Values estimated by a neural network:

crystal & theory & remark & electron barrier [eV] \\
\hline
amorphous Si0.8La0.2O1.9 on GaN & ML-r²SCAN with hybrid band edges & a learned potential made the glass; this method failed a lab check & 3.59 \\